Estimated by a model fitted to DFT

## Si, C-Ag pair (C(i)–Ag(Si))
estimated HSE06 results
binding energy (positive if they attract) (Fermi level at the valence band's top): 1.21 eV